Calculated results with some random noise added

We ran approximate HSE06 on Mg on the Zr sublattice paired with the N-on-O substitution at nearest-neighbour distance in monoclinic ZrO2 and found that its +2/+1 charge-state transition energy above the VBM is 2.53 eV.
We ran approximate HSE06 on Mg on the Ga site beside substitutional In on the Ga sublattice in β-Ga2O3 (C2/m) and found that its transition level above valence band (0/-1) is 1.09 eV.
When a complex of Si in place of one Hf atom and a missing O atom in polar orthorhombic HfO2 is calculated with approximate HSE06, the position of the 0/-1 level above the VBM is 4.36 eV.
When a single Bi atom replacing Si next to N at an interstitial site in c-Si is calculated with approximate HSE06, the (+1/0) level measured from the valence band maximum is 0.44 eV.